Surrogate-model predictions

monoclinic hafnia, Zr–Be complex (Zr_Hf–Beᵢ) by surrogate HSE06 => binding energy (positive if they attract) (Zr_Hf(0) + Be_i(-2) → Zr_Hf–Be_i(-2)) 0.28 eV